Machine-learning estimates, not calculations

- wurtzite AlN, nearest-neighbor pair of substitutional manganese on the aluminum sublattice and iron in place of one aluminum atom: estimated HSE06 (remark: shallow levels aren't counted) +1/0 ionization level above the VBM 1.31 eV
- ferroelectric orthorhombic HfO2, N substituting for O directly beside one Sc atom in place of a host Hf atom: estimated HSE06 (remark: shallow levels aren't counted) location of ε(0/-1) above the valence band edge 2.19 eV
- 4H-SiC (space group P63mc), tin replacing a silicon atom beside gallium substituting for silicon: surrogate HSE06 (remark: shallow levels aren't counted) 0/-1 thermodynamic level (from VBM) 0.29 eV
- β-Si3N4 (space group P63/m), C-on-N substitution next to the S-on-N substitution: ML-HSE06 (remark: shallow levels aren't counted) (+1/0) level measured from the valence band maximum 1.36 eV
- monoclinic ZrO2, V_Zr vacancy beside Be substituting for Zr: estimated HSE06 (remark: shallow levels aren't counted) ε(-1/-2) above the valence band maximum 1.66 eV
- diamond cubic Si (space group Fd-3m), Ag_Si-Mn_i complex: ML-predicted HSE06 (remark: shallow levels aren't counted) energy of the 0/-1 transition above the valence band top 0.97 eV
- Hf0.5Zr0.5O2 in hafnia's polar orthorhombic form, with Hf and Zr in alternate (001) planes, B in place of one Zr atom next to substitutional W on the Zr sublattice: surrogate HSE06 (remark: shallow levels aren't counted) transition level above valence band (+3/+2) 0.51 eV
- rhombohedral LaAlO3 (space group R-3c), As atom occupying a La site next to interstitial Cr: ML-estimated HSE06 (remark: shallow levels aren't counted) ε(+1/0) above the valence band maximum 3.32 eV